Output of a DFT surrogate for real and hypothetical materials.

[ML-DFT (r2SCAN)] Cu3Mn3VTe8 in R-3m, No. 166: predicted E_gap = 0.00 eV
[ML-r2SCAN+rVV10 with HSE06 band edges] Sb(0001)/monolayer PtS2 (remark: this method failed a lab check): Φ_Bn = 0.45 eV
[an ML model of a dielectric-dependent hybrid + SOC] KTaO3/AgTaO3 on La0.5Y0.5Ga0.25Sc0.75O3(001) (remark: this method failed a lab check): ΔE_c (second layer relative to the first layer) = 0.17 eV
[ML-r2SCAN+rVV10] ordered Ba0.5Ca0.5Po in R-3m, No. 166: electron effective mass = 0.37 m₀
[ML-DFT (r2SCAN)] AuRhCuSi in P-31m, No. 162, neutral Rh vacancy defect (VRh), at the Rh-rich extreme: formation energy E_f = 1.62 eV
[ML-DFT (r2SCAN)] AgAlSeS in Cc, No. 9: predicted E_gap = 2.14 eV
[ML-DFT (r2SCAN)] RbNbWO6 in Pbcn, No. 60, (310)-oriented surface: ionization potential (IP) = 7.09 eV
[ML-DFT (r2SCAN)] Cr2Ni3Pt4 in C2/m, No. 12, (20-1)-oriented surface: specific surface energy = 2.13 J/m^2
[an ML model of the study of adsorption in HSE06+D4 (starting from r2SCAN's structures)] Li7Cd2 in P-3m1, No. 164, (11-20)-oriented surface: adsorption energy ΔE_H calculated with HSE06+D4 = -0.71 eV
[ML-DD-RSH-CAM] LaSb3O9 in Cmcm, No. 63, Mg dopant on a La site (MgLa) (remark: further charges may be stable): acceptor ionization energy (-/0) = 2.01 eV
[ML-DFT (r2SCAN)] In8Se in I4/mmm, No. 139, (110)-oriented surface: specific surface energy = 0.29 J/m^2
[ML-DFT (r2SCAN)] CaAgTeF in P4/nmm, No. 129, temperature: 300 K: κ_lat without phonon-isotope scattering = 0.95 W/(m·K)
[ML-r2SCAN+rVV10] non-crystalline Ta-Bi-Hf-O (cation ratio Ta:Bi:Hf = 73:14:13) (remark: a learned potential made the glass): Young modulus = 91 GPa
[ML-DFT (r2SCAN)] Ni4IrB4 in Fm-3m, No. 225: shear modulus = 76 GPa
[ML-r2SCAN+rVV10] V3B4(001)/CdTe(110) (remark: this method failed a lab check): ideal work of separation = 1.97 J/m^2
[an ML model of a dielectric-dependent hybrid + SOC] β-Al0.5In0.25Ga1.25O3/β-Al0.5Ga1.5O3 on β-Al1.25Ga0.75O3(001) (remark: this method failed a lab check): ΔE_c (second layer relative to the first layer) = 0.30 eV
[ML-r2SCAN+rVV10] fluorite-type PbF2(110)–La(001) interface (remark: this method failed a lab check): ideal work of separation = 2.31 J/m^2
[ML-DFT (r2SCAN)] Sc6Hf2H15 in Imm2, No. 44: ΔE_f = -0.68 eV per atom
[ML-DFT (r2SCAN)] Ta3Pd in I-4, Pd and Ta on each other's sites, charge: 0: formation energy of a close antisite pair = 1.04 eV
[ML-DFT (r2SCAN)] Hf2Zr3NbC3N3 in P4/mmm, No. 123: predicted E_gap = 0.00 eV
[ML-HSE06 + SOC] Pb/SiGe (25% Ge) heterostructure on Si(110) (remark: this method failed a lab check): ΔE_c (second layer relative to the first layer) = 0.35 eV
[ML-DFT (r2SCAN)] DyHgS2 in R3m, No. 160: electronic contribution to the dielectric constant = 6.99
[an ML model of the study of a defect (r2SCAN+rVV10, against HSE06's band edges)] Ge4SiSe6 in Cc, No. 9, Bi dopant on a Ge site (BiGe) (remark: further charges may be stable): defect formation enthalpy at mid-gap E_F under the growth conditions most favourable to the defect = 0.78 eV
[ML-r2SCAN+rVV10] Ba3GdLuS6 in R-3c: ΔE_f = -2.49 eV per atom
[an ML model of a dielectric-dependent hybrid + SOC] KTaO3/AgSbO3 heterostructure on SrTiO3(001) (remark: this method failed a lab check): ΔE_v (first layer relative to the second layer) = -0.88 eV
[ML-DFT (r2SCAN)] CaAlBO4 in Ibam, No. 72: hole effective mass = 2.42 m₀
[ML-DFT (r2SCAN)] (NH4)3Pb3BiTe4F4 in P3m1, No. 156: predicted E_gap = 1.23 eV
[ML-r2SCAN+rVV10 with HSE06 band edges] Sn(100)/monolayer ZrS2 (remark: this method failed a lab check): Φ_Bn = 0.32 eV
[ML-r2SCAN+rVV10 with HSE06 band edges] HgZnSnS4 in I-4, No. 82, Sn self-interstitial (Sn_{i}) (remark: further charges may be stable): trap level E_t − E_v (0/+) = 1.76 eV
[ML-r2SCAN+rVV10] amorphous Sb34Te58Se8 (remark: a learned potential made the glass): energy of formation ΔE_f = -0.01 eV per atom
[ML-r2SCANh] Ca2TiReO6 in P2_1/c, No. 14: electronic contribution to the dielectric constant = 6.72
[ML-r2SCAN with HSE06's shift] amorphous Al89Si11 oxynitride with 44% N (remark: a learned potential made the glass; this method failed a lab check): predicted band gap energy by the Tauc method = 4.49 eV